# Values estimated by a neural network for known or invented materials

Calculations on YPo (Fm-3m) with ML-r2SCAN+rVV10 yield an ω_p of 5.5 eV.

With ML-DFT-r2SCAN, we obtain for MnIn (112) (P4/mmm) a specific surface energy of 1.0 J m⁻².